Surrogate-model predictions

At the ML-predicted HSE06 hybrid DFT level, a pair made of a substitutional P atom and a substitutional vanadium atom in C (Fd-3m) shows a pairing energy (positive = bound) for EF at the VBM of -2 eV.

According to surrogate HSE06, a single Al atom replacing Zr immediately neighbouring one Na atom in an interstitial position in monoclinic ZrO2 has a binding energy (positive if they attract) (Al_Zr(0) + Na_i(+1) → Al_Zr–Na_i(+1)) of 0.77 eV.